{"compound": "Pb₃GeO₅", "space_group": "Im-3m", "system": "Zn_Ge", "method": "ML-r2SCAN, against HSE06's band edges", "defect's deepest level, from the nearer band edge [eV]": 0.92}
{"compound": "BiOF", "space_group": "Pnma", "method": "ML-r2SCAN", "density [g/cm³]": 9.1}
{"compound": "Au₃InHf₁₂", "space_group": "P4/mmm", "method": "ML-r2SCAN", "interband ε2 (2 eV)": 23.8}
{"compound": "TlBe₃B", "space_group": "Cmmm", "method": "ML-r2SCAN", "interband ε2 (1 eV)": 25.2}
{"compound": "BiSCl", "space_group": "Pnma", "system": "at 300 K", "method": "ML-r2SCAN+rVV10", "frequency below which heat is carried (90%) [cm-1]": 121}
{"compound": "PtF₄", "space_group": "Fdd2", "system": "Hᵢ", "method": "ML-HSE06", "remark": "further charges may be stable", "transition level below conduction band (+1/0) [eV]": 1.94}
{"compound": "Np₂LiNa₃Se₆", "space_group": "C2/m", "method": "ML-r2SCAN", "estimated least direct gap with spin-orbit coupling [eV]": 1.08}
{"compound": "Ba₂IrHf", "space_group": "P4/mmm", "method": "ML-r2SCAN", "volume [Å³ per atom]": 39.0}
{"compound": "USrNa₂F₈", "space_group": "P3m1", "method": "ML-r2SCAN", "distance to the next conduction band of its spin [eV]": 0.05}
{"compound": "ZrRb₂I₆", "space_group": "Fm-3m", "method": "ML-r2SCAN + SOC", "valence spin splitting [meV]": 0.00}
{"compound": "amorphous silicon aluminum oxynitride (Al/(Si+Al) = 0.37, N/(N+O) = 0.47)", "method": "ML-r2SCAN+rVV10", "remark": "a learned potential made the glass", "mean coordination of the cations": 4.10}
{"compound": "ScSeO₄F", "space_group": "C2/m", "method": "ML-HSE06", "birefringence": 0.044}
{"compound": "HfCa₂TeO₆", "space_group": "R-3", "method": "ML-r2SCAN+U", "highest phonon frequency [cm-1]": 730}
{"compound": "HfCo₂GeO₆", "space_group": "Pmn2₁", "method": "ML-r2SCAN+U+rVV10", "estimated least direct gap [eV]": 2.90}
{"compound": "AgYb₅Ho₃", "space_group": "P-62m", "method": "ML-r2SCAN", "width of hyperbolic range [eV]": 0.000}
{"compound": "Fe₀.₆₃Zr₀.₂₇W₀.₀₅Si₀.₀₅ glass", "method": "ML-r2SCAN", "remark": "a learned potential made the glass", "mean coordination": 12.4}